Within an ML model of a dielectric-dependent hybrid + SOC, the interface of β-Al₀.₇₅Ga₁.₂₅O₃ with β-Al₀.₅In₀.₂₅Ga₁.₂₅O₃, coherently strained to (2̄01)-oriented β-Al₁.₂₅Ga₀.₇₅O₃ (remark: this method failed a lab check) is found to have an electron barrier from the first layer into the second of -0.41 eV.
La₂MoGaSn₅ (space group #38) was studied in ML-r2SCAN meta-GGA, where its shear modulus equals 41.4 GPa.
Within ML-r²SCAN with HSE06's shift, non-crystalline Te-Al (35 at.% Al, balance Te) (remark: a learned potential made the glass; this method failed a lab check) is found to have a predicted Tauc gap of 1.37 eV.
Within ML-HSE06 hybrid DFT, non-crystalline S-Sb-Si (24 at.% Sb and 16 at.% Si, balance S) (remark: a learned potential made the glass) is found to have a predicted gap without tail states of 2.68 eV.
A neutral Be vacancy in CsBe2(BO3)F2 (space group R-3c) (Be-rich) was studied in ML-r2SCAN meta-GGA, where its defect formation energy equals 10.43 eV.
Within ML-r²SCAN with hybrid band edges, the interface between a-La₀.₇Si₀.₃O₁.₆₅ and 1L-WSe₂ (remark: a learned potential made the glass; this method failed a lab check) is found to have an electron barrier of 2.95 eV.
The (210) surface of PbSmFeTiO6 (space group Pc) was studied in ML-r2SCAN meta-GGA (remark: 4f levels left out), where its ionization energy equals 5.52 eV.
Within ML-r²SCAN with HSE06's shift, non-crystalline La₂₂Zr₁₆.₆O₅₂.₂N₉.₂ (remark: a learned potential made the glass; this method failed a lab check) is found to have a predicted Tauc gap of 3.68 eV.
SnF₃(110) (Fm3̄m) contacted by MoP(101̄1) (P6̄m2) was studied in ML-r²SCAN+rVV10 with HSE06 band edges (remark: this method failed a lab check), where its electron barrier equals 1.44 eV.
Within ML-r2SCAN meta-GGA, a CaMg₃Al₄Pd₁₅(201̄) slab (space group #8) is found to have a work function of 4.16 eV.
Within ML-r²SCAN+rVV10, 2L-Al₂Ge₂O₅(OH)₄ (SG 1) (remark: this method failed a lab check) is found to have a work of separation of 0.402 J/m².
monolayer ZrNCl on In(101) was studied in ML-r²SCAN+rVV10, where its unrelaxed work of separation equals 0.32 J/m².